Surrogate-model predictions

α-quartz SiO2 [P3221], N on O's site next to a vacancy of Si
functional: ML-HSE06
binding energy in the neutral charge state: 3.3 eV

4H-SiC, Au on Si's site next to Sc on Si's site
functional: ML-HSE06
remark: shallow levels aren't counted
location of ε(+1/0) above the valence band edge: 0.03 eV

c-BN, substitutional Be on the B site and Mn at a site normally held by B on neighbouring sites
functional: ML-HSE06
remark: shallow levels aren't counted
transition level above valence band (-1/-2): 3.95 eV

Ga2O3 [C2/m], interstitial W in charge state +3, β-phase
functional: ML-predicted r2SCAN
kinetic barrier to long-range diffusion: 1.36 eV